Estimates, from a fitted model

# ML-estimated average volume per atom [Å³/atom]; ML-estimated Debye θ [K]; ML-estimated highest phonon frequency [cm⁻¹]; ML-estimated thermal conductivity [W m⁻¹ K⁻¹]; ML-estimated bulk modulus [GPa]
Rb₂BaBi₂V₄O₁₅ | 16.81 264 942 1.08 42
La2O2(CN2) | 15.92 289 1972 4.31 110
Rb₂NaScCl₆ [R3̄m] | 28.0 228 321 1.12 21
CaPbCl₆ [R3̄] | 28.9 159 312 0.81 15
Mg₃H₃BS₃F₃ | 13.74 386 2608 2.10 35
Tb0.8Gd0.2CuH3SO7 | 10.44 389 2758 1.98 62
ZrSc₂O₄F₂ | 11.70 558 736 4.63 140
YMoN₃ | 13.83 421 941 7.7 90